# Learned estimates of DFT results for real and hypothetical materials

## H30C15S3N4O16 in #14
ML-r2SCAN+rVV10 results
F_vib(1000 K): 37 meV/atom

## Sr2SnGe3O9 in #2
ML-DFT-r2SCAN results
F_vib(1000 K): -254 meV/atom

## ZrCa6S8 in #225
ML-DFT-r2SCAN results
F_vib(1000 K): -334 meV/atom

## manganese thiochromite (MnCr2S4) in #227
ML-DFT-r2SCAN results
F_vib(1000 K): -290 meV/atom

## Fe2LiNaCs4F12 in #166
ML-r2SCAN+U results
F_vib(1000 K): -360 meV/atom

## Na2VTe3F20 in P3112
ML-r2SCAN+rVV10 results
F_vib(1000 K): -303 meV/atom

## EuTe2W2N2 in #15
ML-DFT-r2SCAN results
F_vib(1000 K): -363 meV/atom

## CBi in #14
ML-DFT-r2SCAN results
F_vib(1000 K): -317 meV/atom

## Na2SO4 in Cmcm
ML-DFT-r2SCAN results
F_vib(1000 K): -213 meV/atom

## Sn2Mg2SbP3 in #5
ML-r2SCAN+rVV10 results
F_vib(1000 K): -361 meV/atom

## Sn3GeTe4 in #139
ML-r2SCAN+rVV10 results
F_vib(1000 K): -566 meV/atom

## WSnMgO6 in #149
ML-DFT-r2SCAN results
F_vib(1000 K): -190 meV/atom

## MgLa4Sr2S6O5 in #113
ML-DFT-r2SCAN results
F_vib(1000 K): -332 meV/atom

## AgYSiS4 in #166
ML-r2SCAN+rVV10 results
F_vib(1000 K): -362 meV/atom

## Sr2LaTaO6 in Pc
ML-DFT-r2SCAN results
F_vib(1000 K): -283 meV/atom

## Ba4ISb3O12 in #229
ML-DFT-r2SCAN results
F_vib(1000 K): -294 meV/atom

## SnNiF6 in #148
ML-DFT-r2SCAN results
F_vib(1000 K): -268 meV/atom

## In3AuO6 in #2
ML-DFT-r2SCAN results
F_vib(1000 K): -242 meV/atom

## Nb3SbP6O24 in #146
ML-DFT-r2SCAN results
F_vib(1000 K): -164 meV/atom

## KZn2BO3Br2 in #155
ML-DFT-r2SCAN results
F_vib(1000 K): -319 meV/atom

## HeSiO2 in #167
ML-DFT-r2SCAN results
F_vib(1000 K): -169 meV/atom

## CoBi in P63/mmc
ML-DFT-r2SCAN results
F_vib(1000 K): -476 meV/atom

## V7Ba8O22 in #12
ML-r2SCAN+U results
F_vib(1000 K): -274 meV/atom

## Ac4La2ReSbO12 in C2/m
ML-DFT-r2SCAN results
F_vib(1000 K): -303 meV/atom

## HgP15 in #41
ML-r2SCAN+rVV10 results
F_vib(1000 K): -294 meV/atom

## ScCrFe4H3O11 in I41/a
ML-r2SCAN+U results
F_vib(1000 K): -130 meV/atom

## RhTh3SiS7 in #1
ML-DFT-r2SCAN results
F_vib(1000 K): -360 meV/atom

## Mg4GeSi in #166
ML-DFT-r2SCAN results
F_vib(1000 K): -320 meV/atom

## Ba2ScC2O6F3 in #60
ML-DFT-r2SCAN results
F_vib(1000 K): -209 meV/atom

## Cu4YSr2O8 in #65
ML-DFT-r2SCAN results
F_vib(1000 K): -262 meV/atom

## V3K2O8 fresnoite
ML-r2SCAN+U results
F_vib(1000 K): -257 meV/atom

## CuZn2MnP2O9 in #8
ML-r2SCAN+U results
F_vib(1000 K): -197 meV/atom